ML-r²SCAN and r²SCAN+rVV10 gives Ca12Sr8Se5S15 (Pa-3) an electronic permittivity of 4.58.
ML-HSE06 gives Tl2Te3 (Cmc21) an electronic permittivity of 14.9.
ML-r²SCANh predicts that VCd4Li3S8 (P-4) has an electronic permittivity of 5.15.
ML-HSE06 predicts that CaSrGeP4 (P-1) has an electronic permittivity of 8.6.
ML-HSE06 predicts that CdAg2SiTe4 (I-42m) has an electronic permittivity of 8.3.
ML-HSE06 gives NbGaF6 (P312) an electronic permittivity of 2.39.
ML-r²SCAN and r²SCAN+rVV10 gives HgZnH6O2F6 (C2/m) an electronic permittivity of 2.44.
ML-HSE06 gives Zr7CeO16 (P1) an electronic permittivity of 4.79.
ML-r²SCAN and r²SCAN+rVV10 predicts that Mg3Hf2BaTe8 (Cmmm) has an electronic permittivity of 9.7.
ML-HSE06 predicts that VBa2O3F (Pmmn) has an electronic permittivity of 3.82.
ML-r2SCAN predicts that Pb2Hf3Ca4O12 (Pm) has an electronic permittivity by r2SCAN of 4.55.
ML-r2SCAN gives HfZn2O4 (Pnnm) an electronic permittivity of 4.20.
ML-r2SCAN gives MgSe2O7 (P-1) an electronic permittivity by r2SCAN of 2.58.
ML-r²SCAN and HSE06 gives KHf2As3O12 (R-3c) an electronic permittivity of 2.79.
ML-r²SCAN+U+rVV10 and HSE06 gives CaGe3I12O4 (P21/m) an electronic permittivity of 4.79.
ML-r²SCAN+U and HSE06 predicts that TaFe3Ba3C2O14 (P321) has an electronic permittivity of 3.55.